Surrogate-model predictions for real and hypothetical materials (not simulated directly)

Q: What does ML-r²SCAN with HSE06 band edges give for Sc5Sn3 on H-terminated diamond(110) (remark: this method failed a lab check)?
A: The electron barrier is 4.80 eV.

Q: What does ML-r²SCAN+rVV10 give for amorphous Ta49Ga51 (remark: a learned potential made the glass)?
A: The Young's modulus is 137 GPa.

Task: estimate the ML-GW (G0W0@r²SCAN) result for BaMgHgI3Br3 (P-31m).
Answer: predicted band gap 3.59 eV

Task: estimate the ML-r²SCAN with HSE06's shift result for amorphous 85.2HfO2–9.3Ta2O5–5.5ZrO2 (mol%) (remark: a learned potential made the glass; this method failed a lab check).
Answer: predicted Tauc gap 5.02 eV

Q: What does ML-r²SCAN+rVV10 give for amorphous Co65Zr20Sr13Si2 oxide (remark: a learned potential made the glass)?
A: The density is 5.27 g/cm³.

Q: What does ML-r2SCAN give for amorphous Si49La42Ti9 oxynitride with 16% N (remark: a learned potential made the glass)?
A: The formation energy is -2.99 eV/atom.

Task: estimate the ML-r²SCAN+U result for a (100)-oriented melilite-type Sr2MnGe2O7 surface (from the bulk band edges).
Answer: ionization potential 5.80 eV

Q: What does ML-HSE06 give for MgF (P4/nmm)?
A: The predicted band gap is 0.00 eV.

Task: estimate the ML-r²SCAN+rVV10 with HSE06 band edges result for the SnSe (010) (Cmcm)/cubic Ag3PO4 (100) interface.
Answer: valence offset (film less substrate) 1.25 eV

Q: What does ML-r2SCAN give for Rb5ErMo4O16 (P2/c)?
A: The static dielectric constant is 8.2.

Task: estimate the ML-r²SCAN with HSE06 band edges result for Bi on Ge's site in Ru2Ge3 (Pbcn) (remark: further charges may be stable).
Answer: transition level above valence band (+1/0) 0.82 eV

Q: What does ML-r²SCAN+rVV10 give for ZrS2 monolayer on a Mo (110) electrode?
A: The unrelaxed work of separation is 2.50 J/m².

Task: estimate the ML-HSE06 result for La(OH)3 (P63/m).
Answer: electronic permittivity 3.01

Q: What does ML-r2SCAN give for Nd2Ni2Al (Immm)?
A: The formation energy is -0.42 eV/atom.

Task: estimate the ML model of a learned potential result for amorphous As23Ga7Te59Se11.
Answer: density 5.33 g/cm³

Task: estimate the ML-HSE06 result for Zn5TeS4 (I-4m2).
Answer: electronic permittivity 5.73

Q: What does ML-r2SCAN give for a (10-14)-oriented HfMo2ZnB4 surface (P63/mmc)?
A: The work function is 4.38 eV.

Task: estimate the ML-r²SCAN+rVV10 result for amorphous Si63Ge23La14 oxynitride with 59% N (remark: a learned potential made the glass).
Answer: density 3.91 g/cm³

Task: estimate the ML-r2SCAN result for amorphous Si60Sr17Ti12Mg11 oxynitride with 23% N (remark: a learned potential made the glass).
Answer: formation energy -2.57 eV/atom

Q: What does ML-HSE06 give for a Cu-on-Ga substitution in GaAl3Sb4 (P-43m) (remark: further charges may be stable)?
A: The transition level above valence band (0/-1) is 0.06 eV.

Q: What does ML-r²SCAN with hybrid band edges give for the amorphous Zn0.9Ga0.1O1.05/GaAs heterojunction (remark: a learned potential made the glass; this method failed a lab check)?
A: The electron barrier is -0.49 eV.

Task: estimate the ML-r²SCAN+rVV10 with HSE06 band edges result for a hexagonal TiSe (10-10)/cubic AlSb (110) stack, coincidence cell 2 (remark: this method failed a lab check).
Answer: electron barrier 0.97 eV

Q: What does ML-r2SCAN give for GdF3 (Fm-3m)?
A: The static dielectric constant is 11.1.

Task: estimate the ML-r²SCAN with HSE06 band edges result for YSe on ZnO(10-10) (remark: this method failed a lab check).
Answer: electron barrier -0.07 eV